# Estimates from a network trained on simulations (not calculations)

WCrSiO6 (space group P42nm)
functional: ML-r2SCAN+U
shear modulus: 154 GPa